Estimates from a network trained on simulations (not calculations).

ML-r2SCAN+rVV10 predicts that Bi3GeSe6 (P-6m2) has a universal anisotropy index of 1.69.
ML-r2SCAN meta-GGA gives In2Ag2Mg (I4/mmm) an interband ε2 (0.5 eV) of 57.